According to ML-r²SCAN, the Ni(C) alloy at 450 K has a free energy of grain boundary segregation of -0.82 eV.
According to ML-r²SCAN, the Ni(Cr) alloy at 450 K has a free energy of grain boundary segregation of -0.19 eV.
According to ML-r²SCAN, the Al(Na) alloy at 450 K has a free energy of grain boundary segregation of -0.84 eV.
According to ML-r²SCAN, the Ni(Sb) alloy at 550 K has a free energy of grain boundary segregation of -0.74 eV.
At the ML-r²SCAN level, the Cu(Te) alloy at 800 K shows a free energy of grain boundary segregation of -0.92 eV.
According to ML-r²SCAN, the Al(La) alloy at 650 K has a free energy of grain boundary segregation of -1.80 eV.
At the ML-r²SCAN level, the Ti(Cd) alloy at 500 K shows a free energy of grain boundary segregation of -0.26 eV.
According to ML-r²SCAN, O in Ni at 900 K has a free energy of grain boundary segregation of -1.26 eV.
According to ML-r²SCAN, the Ti(In) alloy at 900 K has a free energy of grain boundary segregation of -0.23 eV.
At the ML-r²SCAN level, the Pt(Tc) alloy at 600 K shows a free energy of grain boundary segregation of 0.01 eV.
According to ML-r²SCAN, the Pd(Cr) alloy at 400 K has a free energy of grain boundary segregation of -0.07 eV.
According to ML-r²SCAN, the Pd(Os) alloy at 600 K has a free energy of grain boundary segregation of -0.19 eV.
At the ML-r²SCAN level, the Ag(La) alloy at 800 K shows a free energy of grain boundary segregation of -0.89 eV.
According to ML-r²SCAN, As in Al at 650 K has a free energy of grain boundary segregation of -0.48 eV.
According to ML-r²SCAN, the Au(Cl) alloy at 700 K has a free energy of grain boundary segregation of -0.52 eV.
At the ML-r²SCAN level, Tl in Al at 700 K shows a free energy of grain boundary segregation of -0.75 eV.